Rough figures, taken from calculations and perturbed at random.

[approximate hybrid DFT (HSE06)] The migration barrier (in all three dimensions) for Ag migration by the interstitial mechanism in BN (F-43m, zinc-blende, charge 0, unpaired electrons: 1) is 3.2 eV.
This section concerns C_i migration in rutile SnO2 (No. 136, q=+4), whose migration barrier (along [0 0 1]) in approximate DFT (r2SCAN) is about 0.79 eV.
As for N_i migration in ordered ferroelectric Hf0.5Zr0.5O2 (No. 7, q=-3), the migration barrier (along [1 0 0]) with approximate DFT (r2SCAN) comes out at 1.54 eV.
Q: What is the approximate hybrid DFT (HSE06) migration barrier (in all three dimensions) for S_i migration in bixbyite In2O3 (No. 206, q=+2)? A: about 1.6 eV.
Within approximate DFT (r2SCAN), the migration barrier (in all three dimensions) for H migration by the interstitial mechanism in Au (Fm-3m, fcc) comes to 0.24 eV.
